Surrogate-model predictions for real and hypothetical materials (not calculations):

ML-HSE run on Rh(TeO3)(OH) in P-1, hydrogen vacancy (remark: further charges may be stable) finished: transition level above valence band (+1/0) = 0.32 eV
ML-r²SCAN run on TaCd5Al4 in P4/mmm finished: bulk modulus = 84 GPa
ML-r2SCAN with HSE06 band edges run on CaGeP2 in I-42d, phosphorus antisite on the germanium site (remark: further charges may be stable) finished: transition level above valence band (0/-1) = 1.26 eV
ML-r2SCAN+rVV10 run on strontium aluminum oxide glass (Sr0.7Al0.3O1.15) (remark: a learned potential made the glass) finished: formation energy = -3.16 eV/atom
ML-r²SCAN run on BaPtCo in P63/mmc finished: energy of formation = -0.35 eV per atom
ML-r2SCAN+rVV10 run on Zn-Ag-Se glass (28 at.% Ag and 24 at.% Se, balance Zn) (remark: a learned potential made the glass) finished: formation energy = -0.15 eV/atom
an ML model of the study of a defect (r2SCAN+rVV10, against HSE06's band edges, with one trapped carrier's self-interaction removed) run on SiTeSe in P21/c, nitrogen incorporated on the selenium sublattice (remark: further charges may be stable) finished: defect's formation energy in mid-gap, under the growth that favours it = 2.14 eV
ML-r²SCAN run on VRuRh6 in Pm-3m finished: energy of formation = -0.18 eV per atom
ML-HSE run on NaSc4Ag3Bi8S20 in Cmc21 finished: estimated band gap = 1.79 eV
ML-HSE06 with spin–orbit coupling run on junction between Ge0.40625Si0.59375 and AlP0.625As0.375, strained to Si0.5Ge0.5 (001) (remark: this method failed a lab check) finished: electron barrier from the first layer into the second = -0.09 eV
ML-r2SCAN+rVV10 run on Cu2MgSiO2S2 in C2 finished: shear modulus = 35.0 GPa
an ML model of the study of adsorption in HSE06+D4 (starting from r2SCAN's structures) run on (0001) RuAu3N8 surface in P-3m1 finished: adsorption energy of C by HSE06+D4 = 4.18 eV
ML-r²SCAN run on K2SrPuO6 in Fm-3m, at 300 K finished: isotopically pure lattice thermal conductivity = 2.52 W/(m K)
ML-r²SCAN run on (010) bismuth selenide iodide surface in P21/c finished: surface energy = 0.11 J/m²
ML-r²SCAN run on amorphous Co48B36Mn16 (remark: a learned potential made the glass) finished: formation energy = -0.05 eV/atom
ML-r2SCAN+rVV10 with HSE06 band edges run on perovskite YScO3 (001)/antifluorite Na2O (110) junction, fit 2 finished: valence offset (film less substrate) = 0.16 eV
ML-r2SCAN+rVV10 run on AlB2-type YSi2 (10-10)/rhombohedral Tl2O (0001) junction (remark: this method failed a lab check) finished: work of separation = 0.48 J/m²
ML-HSE run on LiY2CuSe4 in R3m, lithium vacancy (remark: further charges may be stable) finished: transition level above valence band (+1/0) = 0.01 eV
ML-HSE06 with spin–orbit coupling run on junction between Ge0.5625Si0.4375 and Ge0.71875Si0.28125, strained to Si0.5Ge0.5 (001) (remark: this method failed a lab check) finished: electron barrier from the first layer into the second = 0.09 eV
ML-HSE run on RbBa2IO6 in R-3 finished: estimated band gap = 4.77 eV
ML-HSE run on (01-12) Zn3MoS3O3 surface in R-3, from the bulk band edges finished: ionization potential = 6.58 eV
ML-r2SCAN+rVV10 run on BL BaSbSe2F (remark: this method failed a lab check) finished: work of separation = 0.332 J/m²
an ML model of a dielectric-dependent hybrid with spin–orbit coupling run on junction between BiLu0.25Al0.75O3 and YIn0.5Sc0.5O3, strained to LaAl0.75Sc0.25O3 (001) (remark: this method failed a lab check) finished: electron barrier from the first layer into the second = 2.56 eV
ML-r²SCAN run on Cu host with Tc solute at T = 450 K finished: free energy of segregation to grain boundaries = -0.30 eV